{"compound": "PbSiS3", "space_group": "P2_1/c", "system": "interstitial silicon (Si_i), in the growth that favours it most", "method": "ML-r²SCAN+rVV10 with HSE06 band edges", "remark": "further charges may be stable", "formation energy with Fermi level in mid gap [eV]": 2.2}